{"formula": "BaTm2ScIn", "sg": "Ima2", "xc": "ML-r2SCAN", "shear modulus [GPa]": 23}